Machine-learning estimates.

When Mn4Pt15Al (P4/mmm) is calculated with ML-r2SCAN meta-GGA, the modulus of elasticity in shear is 88 GPa. When the (10-12) surface of HfRu5Cu2 (P-6m2) is calculated with ML-r²SCAN+rVV10, the workfunction is 4.54 eV. When In3Ti on top of a-HfSiO4 is calculated with ML-r2SCAN meta-GGA (remark: a learned potential made the glass), the ideal work of separation with unrelaxed surfaces is 0.45 J m-2. When Sr2La2O5 (Cmce) is calculated with ML-DFT (PBEsol), the K0 is 108 GPa. When a Mo3Si (110) contact to hexagonal CdSe (11-20) is calculated with ML-r²SCAN+rVV10 with HSE06 band edges (remark: this method failed a lab check), the Schottky barrier Φn is -0.17 eV. We ran ML-r²SCAN+rVV10 with HSE06 band edges on the Ag (001)–lithium niobate-structured LiTaO3 (11−20) interface and found that its Schottky barrier Φn is 1.14 eV. When CeIn3PSeS3 (P1) is calculated with ML-r²SCAN+rVV10, the K0 is 44.1 GPa. We ran ML-r2SCAN meta-GGA on Au13Cr5 (C2/m) and found that its Drude plasma energy ħΩ_p is 3.54 eV. When R3m KNO3(11-20) on I4/mmm Rb2HgO2(001) is calculated with ML-r²SCAN+rVV10 (remark: this method failed a lab check), the ideal work of separation (W_sep) is 0.22 J m-2. When Ag2Rb2TeS3 (C2) is calculated with ML-GW (G0W0@r²SCAN), the estimated band-gap energy is 2.11 eV. When SiNbPON glass (23.4 at.% Si, 5.8 at.% Nb, 3.2 at.% P, 63.5 at.% O and 4.1 at.% N) is calculated with ML-r²SCAN+rVV10 (remark: a learned potential made the glass), the energy of formation is -2.75 eV atom⁻¹. We ran ML-r²SCAN+rVV10 on the (100) surface of Be5GaHgSeI13 (P-1) and found that its surface formation energy is 0.13 J m-2.